Rough figures, taken from calculations and perturbed at random.

Entry for B in place of Ge or Si at the interface of Si0.5Ge0.5 on Si(110) (1.19×10¹⁴ per cm²) (remark: the alloy is an ordered stand-in): approximate HSE06 segregation energy (from the interior of Si0.5Ge0.5) = about 0.16 eV.
Next is interstitial Cl at the Si0.5Ge0.5/Si(111) interface (1.95·10¹⁴ at./cm²) (remark: the alloy is an ordered stand-in), where approximate r²SCAN puts the segregation energy (from the interior of Si0.5Ge0.5) at 0.01 eV.
In the approximate r²SCAN description of Al- or In-site Sc at the In0.5Al0.5As-on-InP(001) interface (0.72·10¹⁴ at./cm²), the segregation energy (from the interior of In0.5Al0.5As) is about -0.19 eV.
For an interfacial Te_Ge or Te_Si defect in the Si0.5Ge0.5/Si(001) heterostructure (1.69·10¹⁴ at./cm²) (remark: the alloy is an ordered stand-in), we find the approximate HSE06 segregation energy (from the interior of Si0.5Ge0.5) to be -0.1 eV.
Next is the Ge/Si(110) heterojunction with Zn on an interfacial Ge or Si site (1.59·10¹⁴ at./cm²), where approximate HSE06 puts the segregation energy (from the interior of Si) at -0.95 eV.
Property: segregation energy (from the interior of Si0.5Ge0.5); system: interstitial Cl at the Si0.5Ge0.5/Ge(001) interface (0.78·10¹⁴ at./cm²) (remark: the alloy is an ordered stand-in); approximate r²SCAN value: 0.19 eV.
For a system consisting of an interfacial Be_Ge or Be_Si defect in the Si0.5Ge0.5/Si(001) heterostructure (1.69·10¹⁴ at./cm²) (remark: the alloy is an ordered stand-in), the approximate r²SCAN segregation energy (from the interior of Si0.5Ge0.5) is about 0.1 eV.
The segregation energy (from the interior of Si) obtained with approximate r²SCAN for interstitial H at the Si0.5Ge0.5/Si(111) interface (1.95·10¹⁴ at./cm²) (remark: the alloy is an ordered stand-in) is about 0.0 eV.
Approximate r²SCAN puts the segregation energy (from the interior of Si) for an interfacial Se_Ge or Se_Si defect in the Si0.5Ge0.5/Si(111) heterostructure (1.95·10¹⁴ at./cm²) (remark: the alloy is an ordered stand-in) at -0.02 eV.
The approximate r²SCAN value of the segregation energy (from the interior of GaAs) for interstitial F at the In0.5Ga0.5P/GaAs(001) interface (0.78·10¹⁴ at./cm²) is -0.2 eV.
The approximate r²SCAN number for the segregation energy (from the interior of In0.5Ga0.5P) of Ge in place of Ga or In at the interface of In0.5Ga0.5P on GaAs(001) (0.78×10¹⁴ per cm²) is about -0.17 eV.
The approximate HSE06 result for the segregation energy (from the interior of Ge) of Br in an interfacial interstitial site of the Ge-on-Si(110) heterostructure (1.59·10¹⁴ at./cm²) (remark: another sort of site lies lower) is about 0.03 eV.
Method: approximate r²SCAN; property: segregation energy (from the interior of Si); structure: an interfacial As_Ge or As_Si defect in the Si0.5Ge0.5/Si(001) heterostructure (1.69·10¹⁴ at./cm²) (remark: the alloy is an ordered stand-in); value: about 0.01 eV.
The value we adopt for the approximate HSE06 segregation energy (from the interior of AlAs) of In in place of Al or Ga at the interface of AlAs on GaAs(001) (1.56×10¹⁴ per cm²) is about 0.01 eV.
Note on an interfacial B_Ge or B_Si defect in the Si0.5Ge0.5/Si(110) heterostructure (1.19·10¹⁴ at./cm²) (remark: the alloy is an ordered stand-in): segregation energy (from the interior of Si0.5Ge0.5) with approximate HSE06 is about 0.05 eV.
With the approximate r²SCAN functional, the segregation energy (from the interior of InP) for Ga- or In-site Mg at the In0.5Ga0.5As-on-InP(001) interface (1.43·10¹⁴ at./cm²) works out to about -0.06 eV.
